# Properties predicted by machine learning (not calculations)

ML-hybrid DFT (HSE06) run on triclinic C31H24N9O (space group P1, #1) finished: estimated band gap = 1.6 eV
ML-DD-RSH-CAM run on orthorhombic TiZn2Ge2O8 (space group Cmc2_1, #36), v_{O} (remark: further charges may be stable) finished: transition level above valence band (0/-1) = 4.9 eV
ML-r²SCAN+rVV10 run on CaSr3Br8 (space group R-3m) finished: mean electron effective mass = 0.5 electron masses
ML-hybrid DFT (HSE06) run on triclinic Ca2Bi2F15 (space group P1, #1) finished: estimated band gap = 3.2 eV
ML-DFT (r2SCAN) run on CaAg2Au4Pt (space group Cmcm) finished: formation energy = -0.3 eV per atom
ML-r²SCAN+rVV10 run on trigonal GeO2(10-11) covered by trigonal MgAl2C2(0001) (remark: this method failed a lab check) finished: work of separation = 2.2 J/m²
ML-r²SCAN+rVV10 run on monoclinic Si17H17N3Zn (space group C2/c, #15) finished: mean electron effective mass = 1.4 electron masses
ML-DFT (r2SCAN) run on amorphous SiO2/HfO2 gate stack with RaO_x dipole layer (remark: a learned potential made the glass; this method failed a lab check; the HfO2 is largely crystalline) finished: threshold shift = -1.12 V
ML-DFT (r2SCAN) run on HfN on a CdZnTe2(001) substrate finished: interface energy = 0.9 J/m²
ML-r²SCAN+rVV10 run on orthorhombic Zn4Mg4CaSrTe10 (space group Imm2, #44), (011)-oriented surface finished: surface energy = 0.5 J/m²
ML-DFT (r2SCAN) run on TiNb3C3 (space group I4/mmm) finished: formation energy = -0.7 eV per atom
ML-HSE06 + SOC run on junction between CdS0.75Te0.25 and MgSe0.8125Te0.1875 on InP(001) (remark: this method failed a lab check) finished: hole barrier from the first layer into the second = 0.4 eV
ML-HSE06 + SOC run on junction between In0.0625Al0.9375As and Hg0.3125Cd0.0625Mg0.625S on GaAs(001) (remark: this method failed a lab check) finished: hole barrier from the first layer into the second = 1.2 eV
ML-r²SCAN with HSE06 band edges run on CaSi on AlN(0001) (remark: this method failed a lab check) finished: electron barrier = 1.6 eV
ML-DFT (r2SCAN) run on rhombohedral ZnIrRhSr (space group R3m, #160) finished: plasma frequency = 3.3 eV
an ML model of a dielectric-dependent hybrid + SOC run on junction between KTa0.25Sb0.75O3 and CaZrO3 on BaTiO3(001) (remark: this method failed a lab check) finished: electron barrier from the first layer into the second = 3.4 eV
ML-DFT (r2SCAN) run on tetragonal ZrZnN (space group I4/mmm, #139), (105)-oriented surface finished: surface energy = 1.3 J/m²
ML-DFT (r2SCAN) run on orthorhombic GaMgFr2F7 (space group Imma, #74) finished: mean electron effective mass = 0.5 electron masses
ML-DFT (r2SCAN) run on amorphous Ga74Al26 oxide (remark: a learned potential made the glass) finished: estimated gap with tail states = 3.3 eV
ML-r²SCAN+rVV10 with HSE06 band edges run on NaPb (space group I41/acd), Na on Pb's site (remark: further charges may be stable) finished: transition level above valence band (+1/0) = 0.1 eV
ML-DFT (r2SCAN) run on tetragonal Be12Ru (space group I4/mmm, #139) finished: plasma frequency = 4.0 eV
ML-DFT (r2SCAN) run on ZnInAsSe (space group Pca21) finished: estimated band gap = 0.8 eV
ML-DFT (r2SCAN) run on TmCr2Pd2 (space group I4/mmm) finished: plasma frequency = 3.0 eV
ML-r²SCAN+rVV10 run on P-3m1 ZrTe2(0001) on P4/nmm ThOS(001) (remark: this method failed a lab check) finished: work of separation = 0.3 J/m²
ML-r²SCAN with hybrid band edges run on a-Ga0.8La0.2O1.5 on GaN (remark: a learned potential made the glass; this method failed a lab check) finished: electron barrier = 0.8 eV
ML-DFT (r2SCAN) run on orthorhombic yttrium monosilicide (YSi) (space group Cmcm, #63), Y/Si site exchange, charge: 0 finished: energy to exchange two nearby atoms = 5.6 eV
ML-r²SCAN+U and HSE06 run on cubic Ga4CoCaO8 (space group F-43m, #216) finished: electronic permittivity = 3.7
ML-DFT (r2SCAN) run on amorphous B0.45Ta0.37H0.14C0.04 (2.928 g/cc) (remark: a learned potential made the glass) finished: static dielectric constant = 16
ML-HSE06 + SOC run on junction between Al0.75Ga0.25As0.1875Sb0.8125 and In0.75Al0.1875Ga0.0625As0.75Sb0.25 on GaSb(110) (remark: this method failed a lab check) finished: hole barrier from the first layer into the second = 0.1 eV
ML-DFT (r2SCAN) run on monoclinic Ga4Mg7Lu3 (space group C2/m, #12) finished: resistivity at 300 K = 31 μΩ cm
ML-r²SCAN with hybrid band edges run on amorphous Sn0.8La0.2O1.9 on InP (remark: a learned potential made the glass; this method failed a lab check) finished: electron barrier = -0.1 eV
ML-r²SCAN+rVV10 run on tetragonal PtS(110) covered by cubic LiBr(100) (remark: this method failed a lab check) finished: work of separation = 0.5 J/m²